Estimated by a model fitted to DFT

* Fm-3m ThSe(100) on Fd-3m MgSc2S4(110): surrogate r2SCAN+rVV10 (remark: this method failed a lab check: work of separation) work of separation W_sep 0.88 J/m^2
* P63/mmc Mg(10-10) on Pnma Ni3B(001): surrogate r2SCAN+rVV10 work of separation W_sep 3.71 J/m^2
* film of hexagonal NbSi2(0001) on cubic Pd(110): surrogate r2SCAN+rVV10 work of separation W_sep 4.26 J/m^2
* film of hexagonal Dy(0001) on hexagonal Lu(10-11): surrogate r2SCAN+rVV10 work of separation W_sep 2.36 J/m^2